None of the values below was calculated or measured; each is a machine-learned estimate of what the named method would yield. Some random noise has been added.

The ML-estimated HSE06 result for the binding energy (separated minus paired, all defects neutral) of a defect pair in ZnSe with P occupying one Se site next to one Au atom in an interstitial position is 1.7 eV.
The table lists the ML-estimated HSE06 binding energy (energy released when two neutral defects form a neutral pair) for Ba at a site normally held by La adjacent to a single Pd interstitial in La2O3 (P-3m1) as about 4.0 eV.
The ML-estimated HSE06 data give the defect-pair binding energy for the nearest-neighbour configuration of the In monovacancy and Bi occupying one As site in In0.5Ga0.5As, with In and Ga in alternate (001) planes (the real alloy is mostly random) (remark: all defects neutral) as about 0.7 eV.
The value we adopt for the ML-estimated HSE06 neutral-pair binding energy of an extra Pt atom between lattice sites paired with the Zn monovacancy at nearest-neighbour distance in ZnO is about 4.9 eV.
The ML-estimated HSE06 functional places the pair stabilization energy (energy saved by combining two neutral defects into a neutral complex) for a complex of Nb occupying one Al site and one H atom in place of a host N atom at nearest-neighbour separation in AlN (P63mc) at 2.5 eV.
The ML-estimated HSE06 prediction for the pairing energy (isolated neutral defects minus neutral pair, positive if bound) of wurtzite GaN with the vanadium-on-Ga substitution sitting right next to one Li atom in an interstitial position is about 0.6 eV.
For the binding energy (neutral pair relative to its separate neutral parts, positive if bound) for an extra Cu atom between lattice sites as a nearest neighbour of an interstitial Ta atom in zinc-blende ZnSe, the ML-estimated HSE06 value is 0.56 eV.
For substitutional Ga on the Zn site and an extra Co atom between lattice sites on neighbouring sites in ZnO, the neutral complex binding energy at the ML-estimated HSE06 level of theory is 0.24 eV.
The entry for the nearest-neighbour configuration of one Nb atom in an interstitial position and an extra vanadium atom between lattice sites in θ-Al2O3 (remark: all defects neutral) records the ML-estimated HSE06 pair binding energy as 2.2 eV.
For the pair binding energy (neutral charge states, negative if unbound) for the nearest-neighbour configuration of a single P atom replacing O and a single Be vacancy in BeO (P63mc), the ML-estimated HSE06 value is 7.5 eV.
Method: ML-estimated HSE06; property: pairing energy (isolated neutral defects minus neutral pair, positive if bound); structure: a single Ca vacancy in the first coordination shell of one Mg atom in place of a host Ca atom in fluorite CaF2; value: 0.4 eV.
The predicted pairing energy (isolated neutral defects minus neutral pair, positive if bound) for an extra Mo atom between lattice sites in the first coordination shell of substitutional Sr on the Si site in zircon, ZrSiO4, using ML-estimated HSE06, is about 7.3 eV.
Property: pair binding energy (neutral charge states, negative if unbound); system: the Bi_O substitutional defect as a nearest neighbour of the F-on-O substitution in Y2O3; ML-estimated HSE06 value: 2.8 eV.
The value we adopt for the ML-estimated HSE06 binding energy (neutral pair relative to its separate neutral parts, positive if bound) of Ge substituting for Ti and interstitial Au on neighbouring sites in SrTiO3 is 0.4 eV.
When the S-on-O substitution in the first coordination shell of Bi on the O sublattice in wurtzite BeO is treated with ML-estimated HSE06, the binding energy (drop in energy from two distant neutral defects to one neutral pair) is 0.2 eV.
In the case of the C interstitial and an extra S atom between lattice sites on neighbouring sites in fluorite CaF2, the neutral-pair binding energy from ML-estimated HSE06 is 4.61 eV.
